ML-r2SCAN gives Ba2Ti7O16 (space group R-3) a refractive index anisotropy (Δn) of 0.114.

ML-r2SCAN and HSE06 predicts that triclinic MnY2TeS3 (space group P1, No. 1) has a refractive index anisotropy (Δn) of 0.092.

ML-HSE06 gives Cd3InGaSe3S3 (space group R3) a refractive index anisotropy (Δn) of 0.024.

ML-HSE06 predicts that trigonal SrAl12Si4S27 (space group P-3, No. 147) has a refractive index anisotropy (Δn) of 0.018.

ML-HSE06 predicts that Cu2Ge3S8 (space group C2/m) has a refractive index anisotropy (Δn) of 0.518.

ML-r2SCAN and HSE06 gives Sr2La4CuPtO10 (space group Cmmm) a refractive index anisotropy (Δn) of 0.077.

ML-r2SCAN gives NaBeP (space group P4/nmm) a refractive index anisotropy (Δn) of 0.413.

ML-HSE06 gives monoclinic sodium indate (space group C2/c, No. 15) a refractive index anisotropy (Δn) of 0.098.

ML-r2SCAN gives Tl2Sr2TiNb2O10 (space group Pnma) a refractive index anisotropy (Δn) of 0.057.

ML-r2SCAN predicts that La2Rh3S3Cl12F9 (space group P-1) has a refractive index anisotropy (Δn) of 0.304.

ML-r2SCAN gives orthorhombic Ba3Sc2N4 (space group Pnna, No. 52) a refractive index anisotropy (Δn) of 0.063.

ML-HSE06 gives monoclinic SiAg8Mo2N4O6 (space group P21/c, No. 14) a refractive index anisotropy (Δn) of 0.091.

ML-r2SCAN predicts that triclinic MgBe2(PO4)2 (space group P-1, No. 2) has a refractive index anisotropy (Δn) of 0.025.

ML-r2SCAN gives MgCa2O3 (space group Cc) a refractive index anisotropy (Δn) of 0.016.

ML-r2SCAN+U and HSE06 predicts that triclinic Ra2BaTe4O10Cl2 (space group P-1, No. 2) has a refractive index anisotropy (Δn) of 0.159.

ML-r2SCAN+U and HSE06 predicts that monoclinic SrFe2F8 (space group C2, No. 5) has a refractive index anisotropy (Δn) of 0.027.